Estimates from a network trained on simulations for possibly hypothetical materials (not simulated directly).

We ran ML-r²SCAN on As and Sn on each other's sites in Ba2SnSbAs (Cmcm) (charge: 0) and found that its site-exchange energy for two neighboring atoms is 1.2 eV.
When a single Sr ↔ Mg site swap in SrMgGe (P4/nmm, tetragonal) (charge: 0) is calculated with ML-r²SCAN, the site-exchange energy for two neighboring atoms is 2.5 eV.
We ran ML-r²SCAN on a single Ga ↔ Al site swap in chalcopyrite Al$_{0.5}$Ga$_{0.5}$N (charge: 0) and found that its site-exchange energy for two neighboring atoms is 0.1 eV.
When Ga and Zn on each other's sites in Ca2ZnGa3 (P-6m2) (charge: 0) is calculated with ML-r²SCAN, the site-exchange energy for two neighboring atoms is 0.2 eV.
When a single N ↔ Cs site swap in Cs(NO$_{3}$)$_{2}$ (C2/c, monoclinic) (charge: 0) is calculated with ML-r²SCAN+U, the site-exchange energy for two neighboring atoms is 4.1 eV.
We ran ML-r²SCAN on a single Hf ↔ Rb site swap in RbHf$_{2}$N$_{3}$ (I4/mmm, tetragonal) (charge: 0) and found that its site-exchange energy for two neighboring atoms is 5.7 eV.
When a single Hf ↔ Ti site swap in ordered Hf$_{0.875}$Ti$_{0.125}$O$_{2}$ (R3, rhombohedral) (charge: 0) is calculated with ML-r²SCAN, the site-exchange energy for two neighboring atoms is -0.1 eV.
When N and Ge on each other's sites in Ge3N4 (P63/m) (charge: 0) is calculated with ML-r²SCAN, the site-exchange energy for two neighboring atoms is 8.6 eV.
When Ti and Ta on each other's sites in RbTi3TaO9 (P-6c2) (charge: 0) is calculated with ML-r²SCAN, the site-exchange energy for two neighboring atoms is 0.5 eV.
We ran ML-r²SCAN on one tin and one platinum atom with their lattice sites swapped in SnMoIr7Pt7 (P-6m2) (charge: 0) and found that its site-exchange energy for two neighboring atoms is 0.5 eV.
We ran ML-r²SCAN on a single Al ↔ B site swap in AlB$_{8}$ (Pm, monoclinic) (charge: 0) and found that its site-exchange energy for two neighboring atoms is 2.5 eV.
When a single Rh ↔ Ba site swap in BaRh$_{2}$P$_{4}$ (Fddd, orthorhombic) (charge: 0) is calculated with ML-r²SCAN, the site-exchange energy for two neighboring atoms is 5.1 eV.
When a single Ca ↔ Ba site swap in Ba$_{2}$CaAlN$_{3}$ (P4/mmm, tetragonal) (charge: 0) is calculated with ML-r²SCAN, the site-exchange energy for two neighboring atoms is 0.2 eV.
We ran ML-r²SCAN on a single Nb ↔ Lu site swap in double perovskite Ca$_{2}$LuNbO$_{6}$ (charge: 0) and found that its site-exchange energy for two neighboring atoms is 1.2 eV.
We ran ML-r²SCAN+U on one thallium and one carbon atom with their lattice sites swapped in TlFeO(CO3) (Pbcm) (charge: 0) and found that its site-exchange energy for two neighboring atoms is 3.5 eV.
We ran ML-r²SCAN on a single H ↔ N site swap in C$_{16}$H$_{15}$NO$_{2}$S (P-1, triclinic) (charge: 0) and found that its site-exchange energy for two neighboring atoms is 1.2 eV.